Estimates only: a machine-learned model predicted what each named method would give, and no value below is a calculation or measurement. Some random noise has been added.

With the ML-estimated r2SCAN functional, the relaxed adhesion energy (work per area to split the interface, minimized over which surface keeps the impurity) for the Au (111)/corundum-type Ga₂O₃ (112̄0) junction incorporating 11.7 O atoms per square nanometre (remark: not checked against measurements) works out to about 0.42 J/m2.
The work of separation (relaxed separated slabs minus the joined interface, per unit area, with the impurity on its preferred side) for the Cu (001)/corundum-type Al₂O₃ (112̄0) interface with Si impurities at 7.0e14 cm⁻² (remark: this method failed a lab check: a work of adhesion's change between two substrates), according to ML-estimated r²SCAN+rVV10, is about 1.4 J/m2.
The ML-estimated r2SCAN data give the relaxed separation work for the interface between Na (110) and rock salt-type TaN (001) containing 4.3 atoms/nm² of B (remark: not checked against measurements) as about 0.9 J/m2.
ML-estimated HSE06 | interstitial Mn held at a monovacancy with one S substituted in its first shell in α-Ge (remark: all defects neutral) | incremental interstitial binding energy | 3.4 eV
